# Values estimated by a neural network for possibly hypothetical materials

amorphous Ge35Ta10Te34S21 by ML-HSE06 (remark: a learned potential made the glass) => estimated electronic band gap ignoring tail states 1.56 eV
Al8Ga9La4Mg3Pt2 (I4/mmm, #139) by ML-r²SCAN => bulk modulus 80 GPa
Ca6TiO8 (Cmcm), (120) surface by ML-r²SCAN => valence band maximum below the vacuum level 4.29 eV
Ir(111) deposited on β-silicon nitride-type Si3N4(10−10) by ML-r²SCAN+rVV10 with HSE06 band edges => Schottky barrier to the conduction band 3.98 eV
Bi2BrDyO4 (P4/mmm, #123) by ML-r²SCAN => hole mass 0.97 m₀
ScCu2Si2Se3 (C2/m) by ML-r²SCAN+rVV10 => plasma energy 1.85 eV
ordered Ga0.5In1.5O3 (R-3, #148), point defect H(i) by an ML model of the study of a defect (r²SCAN, against HSE06's band edges) (remark: further charges may be stable) => defect formation energy (DFE) with EF at the center of the band gap, under defect-favoring growth conditions -0.30 eV
Ba16Ge3Mn2S33Si3Ta (Pm, #6) by ML-r²SCAN => G 22.2 GPa
In2STe2 (R-3m, #166), (0001) surface plane by ML-r²SCAN => workfunction 5.54 eV
crystalline NbYC2/amorphous Al2O3 stack by ML-r²SCAN (remark: a learned potential made the glass) => unrelaxed work of adhesion 2.58 J/m²
NaZrVO5 (C2/c), Rh on V's site by ML-HSE06 (remark: further charges may be stable) => trap level Et − Ev (+/0) 1.46 eV
amorphous Si–Ca–O–N (36.6 at.% Si, 4.1 at.% Ca, 23.8 at.% O and 35.6 at.% N) by ML-r²SCAN+rVV10 (remark: a learned potential made the glass) => formation energy -1.80 eV/atom
BiNbO6Ti (P1, #1) by ML-r²SCAN (remark: without LO-TO splitting) => top zone-centre optical mode 853 cm^-1
N6Y5 (P6_3/mcm, #193), point defect V(N)[0], N-rich by ML-r²SCAN => formation enthalpy -0.37 eV
Cu2GeHgS4 (I-42m, #121), point defect F(S) by ML-HSE06 (remark: further charges may be stable) => trap level Et − Ev (+/0) 1.07 eV
IrLiSe2 (P-3m1, #164), (0001) surface plane by ML-r²SCAN+rVV10 => valence band maximum below the vacuum level 2.78 eV